Surrogate-model predictions

ML-estimated r2SCAN predicts that Mo migration by the interstitial mechanism in Al2O3 (C2/m) (θ-phase, charge +6) has a migration barrier of 2.54 eV.
ML-predicted HSE06 gives Ca at a site normally held by Si in the first coordination shell of interstitial Cl in silicon a binding energy for all-neutral constituents of 1.82 eV.
surrogate HSE06 gives the Mn_i-O_i complex in 4H-SiC (P63mc) (remark: shallow levels aren't counted) a +3/+2 level, VBM-referenced of 0.07 eV.
ML-predicted HSE06 predicts that a complex of substitutional Cd on the Hf sublattice and Ta substituting for Hf in ferroelectric orthorhombic HfO2 has a complex binding energy, Cd_Hf(-2) + Ta_Hf(+1) → Cd_Hf–Ta_Hf(-1) of 0.54 eV.